{"formula": "Tl2Zr2O7 (211) surface", "sg": "Fd-3m", "xc": "ML-r2SCAN meta-GGA", "ionization energy [eV]": 6.0}
{"formula": "CaLaHOCl2 (001) surface", "sg": "P4/nmm", "xc": "ML-r2SCAN meta-GGA", "ionization energy [eV]": 7.0}
{"formula": "PtGeO4 (100) surface", "sg": "P21/c", "xc": "ML-r2SCAN meta-GGA", "ionization energy [eV]": 7.3}
{"formula": "EuCuF5", "sg": "C2/c", "case": "(110) surface", "xc": "ML-r2SCAN meta-GGA", "ionization energy [eV]": 7.8}